Estimates from a network trained on simulations

We ran ML-r²SCAN+rVV10, averaged at 300 K on Ta4Sc3YO16 in P2_1 and found that its mean hole mass is 3.7 mₑ.